| Compound | Symmetry | Case | Functional | Remark | Result |
|---|---|---|---|---|---|
| OsB₂ contact to CdTe(001) | - | - | ML-r2SCAN with HSE06 band edges | this method failed a lab check | ΦBn 0.31 eV |
| NaY8CuS4 | P4/nbm | - | ML-r2SCAN+D3 | - | incompressibility 60 GPa |
| tetragonal RuO₂(110) on top of cubic SrPo(100) | - | - | ML-r2SCAN+rVV10 with HSE06 band edges | this method failed a lab check | ΦBn 1.62 eV |
| 36.3Ta₂O₅·38.7ZrO₂·15.3Y₂O₃·9.7Sc₂O₃ glass | - | - | ML-r2SCAN | a learned potential made the glass | static dielectric constant 20.5 |
| S | P3121 | P on S's site | ML-r2SCAN+rVV10 with HSE06 band edges | further charges may be stable | acceptor ionization energy (0/-) 1.38 eV |
| (0 0 1) V₂FeIr surface | Pmmm | - | an ML model of the study of adsorption in HSE06 (starting from r2SCAN+rVV10's structures) | - | Ead of O using HSE06 -1.88 eV |
| TaRu6Ga5 | Cmmm | - | ML-r2SCAN, quasi-harmonic to first order | - | r²SCAN orientation-averaged coefficient of linear thermal expansion at 300 K 8.4 ×10⁻⁶ K⁻¹ |
| (101̄0) In₂FeGaO₆ surface | P3₁21 | - | ML-r2SCAN+U | - | surface energy γ 1.32 J/m² |
| Os(101̄0)/1L-PdSe₂ | - | - | ML-r2SCAN+rVV10 with HSE06 band edges | this method failed a lab check | ΦBn 1.18 eV |
| Li₃MgZrNi₄O₁₀ | I2₁2₁2₁ | - | ML-r2SCAN+U | - | elastic shear modulus 77 GPa |
| amorphous S57Zn22Ba21 oxide | - | - | ML-r2SCAN+rVV10 | a learned potential made the glass | gravimetric density 3.82 g/cm^3 |
| KIn₃Se₄ | I422 | - | ML-r2SCAN | - | ε∞ (r2SCAN) 6.72 |